Estimated by a model fitted to DFT

ML-HSE06 predicts that Lu on Hf's site next to Y on Hf's site in ferroelectric orthorhombic HfO2 (remark: shallow levels aren't counted) has a position of the +2/+1 level above the VBM of 0.39 eV.

surrogate HSE06 gives the nearest-neighbour configuration of the F-on-O substitution and N at an interstitial site in low quartz (SiO2) (remark: shallow levels aren't counted) a +3/+2 level, VBM-referenced of 0.09 eV.

ML-predicted HSE06 gives a nearest-neighbor pair of a Sc_Al substitution and magnesium in place of one aluminum atom in α-Al2O3 in R-3c (remark: shallow levels aren't counted) a E(+1/0) − E_VBM of 0.34 eV.

ML-estimated HSE06 gives F on the N sublattice in the first coordination shell of Cu occupying one Ga site in wurtzite GaN in P63mc (remark: shallow levels aren't counted) a transition level above valence band (+1/0) of 0.72 eV.